Surrogate-model predictions

Immm Nb3B4(001) on C2/c ZnSiO3(100) by ML-r²SCAN+rVV10 (remark: this method failed a lab check: work of separation) => work of separation 2.25 J/m²
I4/mmm Y₂BiO₂(001) on top of I4/mcm Hf₂Ge(211) by ML-r²SCAN+rVV10 => work of separation 2.16 J/m²
Sn(100) deposited on Si-ended RuSi(111) (caesium chloride type) by ML-r²SCAN+rVV10 (remark: this method has passed no lab check, and failed one on pairs that react) => work of separation 1.57 J/m²
P3̄m1 PtTe₂(0001) on top of P6/mmm NbB₂(0001) by ML-r²SCAN+rVV10 => work of separation 2.33 J/m²
I-4 ZnGa2Se4(100) on P4/nmm TmOI(001) by ML-r²SCAN+rVV10 => work of separation 0.15 J/m²
Ni(111) on BiOCl(001) (matlockite structure) by ML-r²SCAN+rVV10 (remark: this method failed a lab check: a work of adhesion's change between two substrates) => work of separation 0.52 J/m²
P3̄m1 CaI₂(0001) on top of P2₁ Te₂O₅(100) by ML-r²SCAN+rVV10 => work of separation 0.27 J/m²
I4/mcm Nb5Ge3(110) on Pm-3m YZn(100) by ML-r²SCAN+rVV10 => work of separation 3.3 J/m²
P4₂/mnm CoGa₃(001) on top of I4̄ Ni₃P(100) by ML-r²SCAN+rVV10 => work of separation 3.45 J/m²
Ga(010) on LiTaO3(11−20) (lithium niobate structure) by ML-r²SCAN+rVV10 (remark: this method failed a lab check: a work of adhesion's change between two substrates) => work of separation 0.88 J/m²
Na(110) deposited on CoSi₂(110) (fluorite type) by ML-r²SCAN+rVV10 (remark: this method has passed no lab check, and failed one on pairs that react) => work of separation 1.5 J/m²
R3̄c GaF₃(011̄2) on top of P2/c ScNbO₄(010) by ML-r²SCAN+rVV10 => work of separation 1.26 J/m²